Calculated results with some random noise added

Calculations on the (Ga_As–C_As) defect complex in AsGa with approximate HSE06 yield a pairing energy (energy cost of separating the pair) for C_As⁻¹ + Ga_As⁻² -> (C_As-Ga_As)⁻³ of -0.76 eV.
With approximate HSE06, we obtain for the (Zn_Si–Ge_Si) defect complex in Si a pairing energy (energy cost of separating the pair) for Fermi level at the conduction band minimum of 0.21 eV.
Calculations on Co migration by the interstitial mechanism in SnO [P4/nmm] (tetragonal, charge +1, unpaired electrons: 2) with approximate HSE06 yield a ΔEm for migration in the (0 0 1) plane of 0.1 eV.
With approximate HSE06, we obtain for vanadium migration by the interstitial mechanism in HfO2 [Pca21] (polar orthorhombic, charge +5) a migration barrier along [0 0 1] of 2.3 eV.
With approximate r²SCAN, we obtain for diffusion of tantalum-site cobalt via tantalum vacancies in NTa [P6̄m2, No. 187] (WC-type) a ΔEm for migration in the (0 0 1) plane of 2.8 eV.
With approximate HSE06, we obtain for Mg on Al's site next to O on N's site in wurtzite AlN [P63mc] a (+1/0) defect level above the top of the valence band of 0.18 eV.
Calculations on potassium hopping between interstitial positions in In₂O₃ [Ia3̄, No. 206] (bixbyite, charge state +1) with approximate r²SCAN yield a 3D migration barrier of 1.84 eV.
Calculations on the (Ti_Ga–N_O) defect complex in beta-Ga₂O₃ with approximate HSE06 yield a (+1/0) defect level above the top of the valence band of 1.58 eV.
With approximate HSE06, we obtain for palladium hopping between interstitial positions in C [Fd3̄m, No. 227] (diamond-cubic, charge state 0) a 3D migration barrier of 4.12 eV.
Calculations on the (Mg_Al–Cl_O) defect complex in corundum (Al₂O₃) with approximate HSE06 yield a pairing energy (energy cost of separating the pair) for Fermi level at the valence band maximum of 0.94 eV.
Calculations on the (V_B–C_N) defect complex in hexagonal BN with approximate HSE06 (remark: C_N–v_B can rearrange into a lower defect) yield a (−1/−2) defect level above the top of the valence band of 3.82 eV.
Calculations on the (V_O–Mg_Hf) defect complex in HfO₄Zr [Pc, No. 7] (ordered alloy phase) with approximate HSE06 yield a pairing energy (energy cost of separating the pair) for Mg_Hf⁻² + V_O⁺¹ -> (Mg_Hf-V_O)⁻¹ of 1.12 eV.
Calculations on C on Ga's site next to C on Ga's site in wurtzite GaN [P63mc] with approximate HSE06 yield a (−1/−2) defect level above the top of the valence band of 3.5 eV.
With approximate HSE06, we obtain for the (V_Cd–P_Te) defect complex in CdTe (remark: the host may rearrange around P_Te–v_Cd(+1); P_Te–v_Cd can rearrange into a lower defect; the host may rearrange around P_Te(+1)) a pairing energy (energy cost of separating the pair) for P_Te⁺¹ + V_Cd⁰ -> (P_Te-V_Cd)⁺¹ of 0.93 eV.
Calculations on the (Si_Zr–Ga_Zr) defect complex in monoclinic O₂Zr with approximate HSE06 (remark: the host may rearrange around Ga_Zr–Si_Zr(+2); the host may rearrange around Ga_Zr(+1)) yield a pairing energy (energy cost of separating the pair) for Ga_Zr⁺¹ + Si_Zr⁺¹ -> (Ga_Zr-Si_Zr)⁺² of 0.45 eV.
Calculations on carbon hopping between interstitial positions in GeSi [F4̄3m, No. 216] (ordered zinc-blende, charge state 0) with approximate r²SCAN yield a 3D migration barrier of 0.73 eV.